Values estimated by a neural network for known or invented materials (not first-principles results).

Within ML-DFT-PBEsol, Ga3GeN2 (C2/m) is found to have a rigidity modulus of 53 GPa.
Re₃Al₂B (P4₁32) was studied in ML-DFT-r2SCAN, where its enthalpy of formation equals -0.11 eV/atom.
the InGaAs (In content 81.25%)/GaPSb (Sb content 18.75%) interface, pseudomorphic on In₀.₃₇₅Al₀.₆₂₅As(001) was studied in ML-HSE06 + spin-orbit coupling (remark: this method failed a lab check), where its valence band offset of the first layer with respect to the second layer equals 0.01 eV.
Within ML-r2SCAN+rVV10, bilayer InSeBr (remark: this method failed a lab check) is found to have a work of separation of 0.204 J m⁻².
Within ML-r2SCAN+rVV10, SrCaZnNP (Cmc2₁) is found to have an effective mass of electrons of 0.43 mₑ.
Br_{O} in ordered Si₀.₅Sn₀.₅O₂ (Cm) was studied in ML-r2SCAN with HSE06 band edges (remark: further charges may be stable), where its (0/+1) thermodynamic transition level above the valence band edge equals 3.77 eV.
Within ML-DFT-r2SCAN, La₄CuAg₂In (R3̄m) is found to have a rigidity modulus of 15.7 GPa.
Cu₂Al₃Se (Amm2) was studied in ML-DFT-r2SCAN, where its estimated Eg equals 0.00 eV.
Within ML-DFT-r2SCAN, La₂₄Ta₂Al₇Se₂N₃₃ (P1̄) is found to have a rigidity modulus of 60 GPa.
Within ML-DFT-r2SCAN, Ti₂₄.₇La₅.₅Hf₄.₁O₆₅.₈ glass (remark: a learned potential made the glass) is found to have an εs of 28.3.
monolayer α-In₂Se₃ (octahedral In down) on a Td-MoTe₂ electrode was studied in ML-r2SCAN+rVV10, where its unrelaxed work of adhesion equals 0.27 J m⁻².
Within ML-HSEsol, ScYS₃ (Pnma) is found to have an estimated Eg of 2.70 eV.
the In₀.₁₂₅Al₀.₈₁₂₅Ga₀.₀₆₂₅As/InAlAs (In content 6.25%) interface, pseudomorphic on GaAs(001) was studied in ML-HSE06 + spin-orbit coupling (remark: this method failed a lab check), where its conduction band offset of the second layer with respect to the first layer equals -0.05 eV.
Within ML-DFT-HSE06, silicon-antimony-tellurium glass (9 at.% Si, 9 at.% Sb and 82 at.% Te) (remark: a learned potential made the glass) is found to have an estimated band gap excluding tail states of 1.24 eV.
La₇AsC₂S₅ (Im3̄m) was studied in ML-optB86b-vdW, where its estimated Eg equals 0.00 eV.
LaSbO₂Se (Cmcm) was studied in ML-DFT-r2SCAN (remark: without LO-TO splitting), where its top zone-centre optical mode equals 541 1/cm.
Within ML-HSE06 + spin-orbit coupling, the AlAsP (P content 56.25%)/GaAsP (P content 68.75%) interface, pseudomorphic on GaAs(110) (remark: this method failed a lab check) is found to have a valence band offset of the first layer with respect to the second layer of -0.55 eV.
LiYPtSn (F4̄3m) was studied in ML-DFT-r2SCAN, where its hole mass equals 0.282 mₑ.
Within ML-r2SCAN+rVV10 with HSE06 band edges, I4/mcm SrS2(100) on Pnma YCuS2(001) is found to have a valence band offset of the film with respect to the substrate of 0.92 eV.
Au3Be2 (P-3m1) was studied in ML-DFT-r2SCAN, where its estimated Eg equals 0.00 eV.
Within ML-DFT-r2SCAN, YCu₃SiO₇ (Pm3̄m) is found to have a rigidity modulus of 69 GPa.
monolayer WSe₂ on a NiTe₂ electrode was studied in ML-r2SCAN+rVV10, where its unrelaxed work of adhesion equals 0.30 J m⁻².
A dilute Ga solute in Pt (Fm-3m) was studied in ML-DFT-r2SCAN, where its ΔH_sol (elemental solute reference) equals -1.84 eV.
a (100)-oriented PdVTe₂ surface (P2₁/c) was studied in ML-r2SCAN+rVV10, where its surface formation energy equals 0.20 J m⁻².